formula; symmetry; system; functional; remark; transition level above valence band (0/-1) [eV]
zirconium oxide ZrO2; Pbca; Nb dopant on a Zr site; ML-r2SCAN with HSE06 band edges; further charges may be stable; 4.37